Output of a DFT surrogate for known or invented materials (not first-principles results):

monoclinic O29 Sc6 Si10 [C2] by ML-r²SCAN -> static permittivity 9
hexagonal Bi1 Mn1 Nd3 S7 [P6₃] by ML-r2SCAN and HSE06 -> static permittivity 22
amorphous Al82Ta18 oxide by an ML model of a learned potential -> density 4.2 g/cm³
orthorhombic Ge1 S2 [Fdd2], cobalt-for-sulfur substitution by ML-DD-RSH-CAM (remark: further charges may be stable) -> transition level above valence band (+1/0) 1.9 eV
PbCl₂ (001) [Pnma]/MgF₂ (100) [P4₂/mnm] junction by ML-r2SCAN+rVV10 with HSE06 band edges -> valence offset (film less substrate) 3.6 eV
Sr2NpO5 [C2/c], O migration by the vacancy mechanism, charge: -2, path: the easiest by ML-r2SCAN on a learned potential's paths -> migration barrier 0.7 eV
amorphous Te39Sn19Se42 by ML-r2SCAN with HSE06's shift (remark: a learned potential made the glass; this method failed a lab check) -> predicted Tauc gap 0.7 eV
bcc Ca, dilute limit of Si doping by ML-r²SCAN -> heat of solution from its element -0.4 eV
amorphous B31Ca25Si24Al20 oxide by ML-r²SCAN (remark: a learned potential made the glass) -> static dielectric constant 6.8
amorphous Al66Si17Ba14Sr3 oxide by ML-r²SCAN (remark: a learned potential made the glass) -> static dielectric constant 8
cubic Mn6 Ru1 Sn1 [Fm3̄m] by ML-r²SCAN -> bulk modulus 99 GPa
CdTe [P63mc], neutral Te vacancy, Te-rich by ML-r2SCAN+rVV10 -> defect formation energy 2.8 eV
glassy TaLaYOx (Ta:La:Y = 76:13:11) by ML-r²SCAN (remark: a learned potential made the glass) -> static dielectric constant 19
Pd5Pt2Au [C2/m] by ML-r²SCAN -> shear modulus 52 GPa
glassy Sc–Te (11 at.% Sc and 89 at.% Te) by ML-r2SCAN+rVV10 (remark: a learned potential made the glass) -> Young's modulus 21 GPa
trigonal Ba1 Co1 O6 Ta1 [P312] by ML-HSE -> electronic permittivity 4.8
K6Y3Nb2BrO12 [F-43m] by ML-r²SCAN -> mean electron mass 1.3 m_e
amorphous Co61Si39 oxide by ML-r2SCAN+rVV10 (remark: a learned potential made the glass) -> Young's modulus 72 GPa
amorphous Al66B18S16 oxynitride with 12% N by ML-r²SCAN (remark: a learned potential made the glass) -> static dielectric constant 7.2
triclinic C₈H₆ClN₃O [P1̄] by ML-r2SCAN+U -> hole mass 7 m_e
cubic Cl1 Cs3 O1 [Pm3̄m] by ML-r²SCAN -> predicted band gap 1.0 eV
hexagonal Mn6 Sn6 Y1 [P6/mmm] by ML-r²SCAN -> predicted band gap 0.0 eV
hexagonal Bi1 Y1 Zn1 (0001) surface [P6₃/mmc] by ML-r²SCAN -> work function 2.6 eV
hexagonal Nb2 Y1 (0001) surface [P6₃/mmc] by ML-r2SCAN+rVV10 -> surface energy 1.8 J/m2